ML-r2SCAN+rVV10 and r2SCAN gives CdAl4As4S (space group R3m, No. 160) a second-order elastic constant C44 of 31.8 GPa.

ML-r²SCAN gives Cd10Cu29Mo3Pd12 (space group C2/m, No. 12) a second-order elastic constant C44 of 55.3 GPa.

ML-r2SCAN+rVV10 predicts that Si2H2S3 (space group P-421c) has a second-order elastic constant C44 of 4.4 GPa.

ML-r²SCAN gives Co2RuGaC (space group P4/mmm, No. 123) a second-order elastic constant C44 of 92.5 GPa.

ML-r²SCAN gives Al2PbO4(OH)2 (space group C2/c) a second-order elastic constant C44 of 62.1 GPa.

ML-r²SCAN gives AgErS2 (space group R-3m, No. 166) a second-order elastic constant C44 of 0.8 GPa.

ML-r²SCAN gives Zr12Al12Ge2Ir (space group Pm-3m) a second-order elastic constant C44 of 88.0 GPa.

ML-r²SCAN predicts that Sr2AgRhO6 (space group P21/c) has a second-order elastic constant C44 of 42.9 GPa.

ML-r²SCAN predicts that strontium carbide (space group C2/c, No. 15) has a second-order elastic constant C44 of 14.2 GPa.

ML-r²SCAN gives Np4Tc3Ir4PdO24 (space group R3m, No. 160) a second-order elastic constant C44 of 74.5 GPa.

ML-r²SCAN gives FeAl2Ge (space group Cmc2_1, No. 36) a second-order elastic constant C44 of 60.2 GPa.

ML-r²SCAN predicts that Sc2PdRh (space group P4/mmm, No. 123) has a second-order elastic constant C44 of 49.2 GPa.

ML-r²SCAN predicts that Cd2SnS3 (space group Immm, No. 71) has a second-order elastic constant C44 of 30.5 GPa.

ML-r²SCAN predicts that Mg8Sc5N10I (space group Imma, No. 74) has a second-order elastic constant C44 of 84.1 GPa.

ML-r2SCAN+U+rVV10 gives ScAt2 (space group Pm, No. 6) a second-order elastic constant C44 of 9.0 GPa.

ML-r²SCAN gives Mg7Cd (space group P-6m2, No. 187) a second-order elastic constant C44 of 24.1 GPa.

ML-r²SCAN predicts that RhNiZn (space group P-62m) has a second-order elastic constant C44 of 86.3 GPa.

ML-r²SCAN predicts that Hf5Se4 (space group P-4m2, No. 115) has a second-order elastic constant C44 of 43.6 GPa.

ML-r²SCAN gives Pd5Ge (space group Cmmm) a second-order elastic constant C44 of 60.6 GPa.

ML-r²SCAN gives MgNiRuIn (space group F-43m, No. 216) a second-order elastic constant C44 of 96.8 GPa.

ML-r2SCAN+U gives CoMgMnF6 (space group P312, No. 149) a second-order elastic constant C44 of 48.6 GPa.

ML-r²SCAN predicts that RbHf5N6 (space group P1, No. 1) has a second-order elastic constant C44 of 112.5 GPa.

ML-r²SCAN predicts that Al2GaNiPd2Rh2 (space group P3m1, No. 156) has a second-order elastic constant C44 of 56.4 GPa.

ML-r²SCAN gives Sr2Ag6Cu (space group P-3m1, No. 164) a second-order elastic constant C44 of 18.2 GPa.

ML-r²SCAN gives Y4Ta3In5C2 (space group I4/m, No. 87) a second-order elastic constant C44 of 58.4 GPa.

ML-r2SCAN+U predicts that NiRe2O8 (space group P213) has a second-order elastic constant C44 of 23.0 GPa.

ML-r²SCAN predicts that YHf3Pt3Rh (space group P3_1, No. 144) has a second-order elastic constant C44 of 48.6 GPa.

ML-r²SCAN predicts that BaTi(PS4)2 (space group P-1, No. 2) has a second-order elastic constant C44 of 15.1 GPa.

ML-r²SCAN gives Sr5InSi2 (space group I4/mcm, No. 140) a second-order elastic constant C44 of 22.6 GPa.

ML-r²SCAN gives Sr3CaPb4O12 (space group Cc, No. 9) a second-order elastic constant C44 of 55.1 GPa.

ML-r²SCAN predicts that Sc8Au2Mg (space group C2/m, No. 12) has a second-order elastic constant C44 of 42.2 GPa.

ML-r²SCAN predicts that Sc4Al3Zn4Ni6Ge7 (space group P-42m, No. 111) has a second-order elastic constant C44 of 69.9 GPa.